Predictions of a model fitted to DFT for real and hypothetical materials (not calculations)

When a neutral O vacancy in TiV2O7 in R-3c (O-rich) is calculated with ML-r2SCAN, the defect formation enthalpy ΔHf is 3.8 eV.

When a neutral Fe vacancy in FeAlIrO6 in P-31c (Fe-rich) is calculated with ML-r²SCAN+U, the defect formation enthalpy ΔHf is 6.8 eV.

When a neutral Mn vacancy in MnZn4 in Im-3m (Mn-rich) is calculated with ML-r2SCAN, the defect formation enthalpy ΔHf is 1.4 eV.

We ran ML-r²SCAN+rVV10 on a neutral Te vacancy (V_Te) in CsCuTe in R3̄ (at the Te-rich extreme) and found that its defect formation enthalpy ΔHf is 3.6 eV.

We ran ML-r²SCAN+U on a neutral Ir vacancy in BaMnIrO6 in P312 (Ir-rich) and found that its defect formation enthalpy ΔHf is 7.0 eV.

When a neutral Se vacancy (V_Se) in Pt₂USe₄ in I4₁/a (at the Se-rich extreme) is calculated with ML-r2SCAN, the defect formation enthalpy ΔHf is 2.6 eV.

When a neutral O vacancy (V_O) in Sr₃Cu₄Tc₂O₉ in Cmme (at the O-rich extreme) is calculated with ML-r²SCAN+U, the defect formation enthalpy ΔHf is 3.7 eV.

When a neutral Bi vacancy (V_Bi) in BiNiSe in P2₁3 (at the Bi-rich extreme) is calculated with ML-r2SCAN, the defect formation enthalpy ΔHf is 1.7 eV.

We ran ML-r2SCAN on a neutral F vacancy (V_F) in Y₇CdF₂₃ in Pm (at the F-rich extreme) and found that its defect formation enthalpy ΔHf is 5.6 eV.

We ran ML-r2SCAN on a neutral Mg vacancy (V_Mg) in CuMg₂AlSe₄ in I4̄ (at the Mg-rich extreme) and found that its defect formation enthalpy ΔHf is 3.9 eV.

We ran ML-r2SCAN on a neutral Sn vacancy (V_Sn) in Y₃Ni₄B₄Sn₃ in I4/mmm (at the Sn-rich extreme) and found that its defect formation enthalpy ΔHf is 1.7 eV.

When a neutral S vacancy in LaSb3S6 in P21/m (S-rich) is calculated with ML-r²SCAN+rVV10, the defect formation enthalpy ΔHf is 1.6 eV.

We ran ML-HSE06 on a neutral O vacancy (V_O) in Cs₂Nb₄O₁₁ in Imma (at the O-rich extreme) and found that its defect formation enthalpy ΔHf is 4.9 eV.

We ran ML-r2SCAN on a neutral Ga vacancy (V_Ga) in Ga₄C₃ in R3̄m (at the Ga-rich extreme) and found that its defect formation enthalpy ΔHf is 2.4 eV.

We ran ML-r2SCAN on a neutral Mg vacancy (V_Mg) in Mg₄InGa₇Te₁₆ in P4̄ (at the Mg-rich extreme) and found that its defect formation enthalpy ΔHf is 3.4 eV.

We ran ML-r²SCAN+U on a neutral O vacancy (V_O) in SrSi(PO₄)₂ in C2/m (at the O-rich extreme) and found that its defect formation enthalpy ΔHf is 4.6 eV.

We ran ML-r2SCAN on a neutral Ge vacancy (V_Ge) in Hf₂Ge in I4/mcm (at the Ge-rich extreme) and found that its defect formation enthalpy ΔHf is 3.5 eV.

We ran ML-r²SCAN+U on a neutral O vacancy (V_O) in CdAsO₃ in Cmcm (at the O-rich extreme) and found that its defect formation enthalpy ΔHf is 2.5 eV.

When a neutral Pd vacancy (V_Pd) in TiPd in P4/nmm (at the Pd-rich extreme) is calculated with ML-r2SCAN, the defect formation enthalpy ΔHf is 2.3 eV.

We ran ML-r²SCAN+U on a neutral O vacancy (V_O) in Fe₂MnO₆ in P321 (at the O-rich extreme) and found that its defect formation enthalpy ΔHf is 1.0 eV.

When a neutral B vacancy (V_B) in ScReB₄ in Pbam (at the B-rich extreme) is calculated with ML-r2SCAN, the defect formation enthalpy ΔHf is 1.8 eV.

When a neutral O vacancy (V_O) in RbNbTeO₆ in P2/c (at the O-rich extreme) is calculated with ML-HSE06, the defect formation enthalpy ΔHf is 2.0 eV.

We ran ML-r2SCAN on a neutral O vacancy (Vac_O) in Ru₂VO₆ in P4̄2₁m (at the O-rich extreme) and found that its defect formation enthalpy ΔHf is 3.6 eV.

When a neutral Ca vacancy (V_Ca) in CaCu₂Zn₃ in P6/mmm (at the Ca-rich extreme) is calculated with ML-PBEsol, the defect formation enthalpy ΔHf is 2.6 eV.